Note: every value here is a machine-learned estimate of the named method's result; none was calculated or measured. Some random noise has been added.

The ML-HSE06 hybrid DFT E<sub>b</sub> for neutral defects (positive = bound) for a substitutional S dopant complexed with a substitutional vanadium dopant in Si (elemental silicon) is 2.10 eV.
With ML-HSE06 hybrid DFT, the pairing energy (neutral defects, positive if bound) for a defect pair of Si on the O site and Ge on the In site (Si_O–Ge_In) in bixbyite indium oxide is about 1.75 eV.
[ML-HSE06 hybrid DFT] The interstitial detachment energy (cost of moving the added interstitial far from the cluster, all species neutral) for the dopant-decorated vacancy C4V in diamond cubic Si (Fd-3m) with an extra silver atom between lattice sites attached is 3.7 eV.
Within ML-HSE06 hybrid DFT, the E_bind (neutral defects, positive means attraction) for a Mo–Co defect pair (Mo(Si)–Co(i)) in Si comes to about 1.5 eV.
ML-r2SCAN meta-GGA predicts the segregation energy (minimum dopant energy over interface sites minus its energy within the semiconductor) for the Ti_i defect at the boundary between SiGe(110) and a film of W (bcc) (remark: an idealized interface) to be about -2.4 eV.
ML-r2SCAN+rVV10 puts the relaxed separation energy per unit area for Bi(0001) in contact with Al-terminated Nb₂AlC(0001) across an interface containing 2.4 atoms/nm² of chlorine (remark: this method has passed no lab check, and failed one on pairs that react) at 0.6 J m-2.
At the ML-HSE06 hybrid DFT level, the binding energy (positive if they attract) (between neutral defects) for a tantalum–tantalum defect pair (Taᵢ–Ta_Ge) in diamond-cubic Ge (#227) is 2.02 eV.
In ML-r2SCAN+rVV10, the work of adhesion (energy per area to part the interface into relaxed surfaces, leaving the impurity where the energy is lower) associated with a layer of Ni(111) on a substrate of VN(110) with 1.2e15 atoms/cm² of oxygen sandwiched between them (remark: this method has passed no lab check, and failed one on pairs that react) is 0.98 J m-2.
In the case of a C atom occupying a Si lattice site next to the Zr interstitial in zinc-blende SiGe (ordered alloy structure), the E_bind for neutral pair from neutral constituents (positive means attraction) from ML-HSE06 hybrid DFT is 0.8 eV.
Going by ML-HSE06 hybrid DFT, the association energy for neutral defects (> 0 is attractive) for the La_Ge–Mn_i pair in zinc-blende Si0.5Ge0.5 (an ordered alloy) should be 2.0 eV.
The ML-r2SCAN meta-GGA number for the solute segregation energy (energy with the dopant at its preferred interface site less that with it in the semiconductor) of silicon substituting for Ge where LaSi meets Ge(001) (remark: an idealized interface) is about 0.15 eV.
